These calculated values have been blurred a little, so none is exact.

The approximate DFT (r2SCAN) prediction for the Eb ((P_Si–O_i)^{+} from P_Si^{+} + O_i^{0}, positive means attraction) of P on Si's site next to interstitial O in diamond cubic Si (Fd-3m) is -0.27 eV.
In the case of the Zn–vacancy complex (Zn_Ga–V_Ga) in beta-Ga2O3 (C2/m) (remark: Zn_Ga–v_Ga(-4) may not be converged; Zn_Ga–v_Ga can rearrange into a lower defect; v_Ga can rearrange into a lower defect), the Eb ((Zn_Ga–V_Ga)^{4-} from Zn_Ga^{-} + V_Ga^{3-}, positive means attraction) from approximate PBE0 is about -0.96 eV.
At the approximate hybrid DFT (HSE06) level, the Eb (Fermi energy at mid-gap, positive means attraction) for the N–O complex (N_C–O_C) in 4H-CSi is about -0.90 eV.
The short answer is that the approximate PBE0 Eb ((Be_Al–Si_Al)^{0} from Be_Al^{-} + Si_Al^{+}, positive means attraction) for the Be–Si complex (Be_Al–Si_Al) in wurtzite AlN (P63mc) is 0.9 eV.
The approximate hybrid DFT (HSE06) value of the Eb ((N_O–Zr_Al)^{-} from N_O^{-} + Zr_Al^{0}, positive means attraction) for the N–Zr complex (N_O–Zr_Al) in alpha-Al2O3 (R-3c) is 0.17 eV.
In the case of Ge on Al's site next to Ti on Al's site in wurtzite AlN (P63mc), the Eb (Fermi energy at the conduction band edge, positive means attraction) from approximate hybrid DFT (HSE06) is about 0.12 eV.
Applied to the Mg–Mn complex (Mg_Ga–Mn_Ga) in wurtzite GaN, approximate hybrid DFT (HSE06) gives the Eb ((Mg_Ga–Mn_Ga)^{2-} from Mg_Ga^{-} + Mn_Ga^{-}, positive means attraction) as -0.65 eV.
The predicted Eb (Fermi energy at mid-gap, positive means attraction) for the Ga–F complex (Ga_Ge–F_i) in α-Ge, using approximate hybrid DFT (HSE06), is 0.11 eV.
The approximate hybrid DFT (HSE06) data give the Eb ((Ga_Al–Ti_Al)^{0} from Ga_Al^{0} + Ti_Al^{0}, positive means attraction) for the Ga–Ti complex (Ga_Al–Ti_Al) in wurtzite AlN (P63mc) as about 0.0 eV.
If you need the Eb ((Mg_In–W_In)^{2+} from Mg_In^{-} + W_In^{3+}, positive means attraction) for the Mg–W complex (Mg_In–W_In) in bixbyite In2O3, approximate DFT (r2SCAN) gives 1.1 eV.
We consider the Ti–Zn complex (Ti_Ga–Zn_Ga) in beta-Ga2O3 (C2/m), for which the approximate hybrid DFT (HSE06) Eb (Fermi level at the host's own trapped hole's level, positive means attraction) is about -0.5 eV.
When the Ti–vacancy complex (Ti_Hf–V_Si) in hafnon (HfO4Si) (remark: the host may rearrange around Ti_Hf–v_Si(-5); Ti_Hf–v_Si(-5) may not be converged; Ti_Hf–v_Si can rearrange into a lower defect; v_Si(-4) may not be converged; v_Si can rearrange into a lower defect) is treated with approximate hybrid DFT (HSE06), the Eb (Fermi energy at the conduction band edge, positive means attraction) is -1.60 eV.
The approximate DFT (r2SCAN) value of the Eb ((N_O–V_O)^{+} from N_O^{-} + V_O^{2+}, positive means attraction) for the N–vacancy complex (N_O–V_O) in cubic In2O3 is 1.47 eV.
We report the approximate hybrid DFT (HSE06) Eb ((C_O–Fe_Ga)^{0} from C_O^{0} + Fe_Ga^{0}, positive means attraction) for the C–Fe complex (C_O–Fe_Ga) in monoclinic Ga2O3 as -0.20 eV.
Approximate PBE0 predicts the Eb ((Al_Ga–Li_Zn)^{0} from Al_Ga^{0} + Li_Zn^{0}, positive means attraction) for Al on Ga's site next to Li on Zn's site in InGaZnO4 (P2/m, an ordered alloy) to be 0.04 eV.
For the Ti–O complex (Ti_Hf–O_i) in HfO2 (Pca21), we find the approximate hybrid DFT (HSE06) Eb ((Ti_Hf–O_i)^{4-} from Ti_Hf^{2-} + O_i^{2-}, positive means attraction) to be -0.58 eV.
